# Properties predicted by machine learning for real and hypothetical materials (not first-principles results)

* PdCu3(100) on Be2C(111): ML-r2SCAN+rVV10 (remark: this method failed a lab check) work of separation 1.87 J/m²
* Ir (Fm-3m), dilute Pt solute: ML-r²SCAN heat of solution from its element 0.26 eV
* Br1 Cd1 Cl1 Cu1 Sb2 (R3m): ML-r2SCAN+rVV10 hole mass 0.79 m_e
* Fm-3m LiF(100) on P-4m2 InGaAs2(100) [zincblende (110)]: ML-r2SCAN+rVV10 with HSE06 band edges valence offset (film less substrate) -5.33 eV
* Ga2 S2 Te1 (P6_322): ML-HSE06 electronic permittivity 6.35
* Ba2Ta2O7 (Cmc21): ML-r²SCAN electronic permittivity by r2SCAN 4.28
* Sc4Ti3As8Pt9 (P-3m1), (01-15) surface: an ML model of the study of adsorption in HSE06+D4 (starting from r2SCAN's structures) adsorption energy of O by HSE06+D4 -1.24 eV
* NbVMo3 (Cmcm), (111) surface: ML-r²SCAN surface energy 3.13 J/m²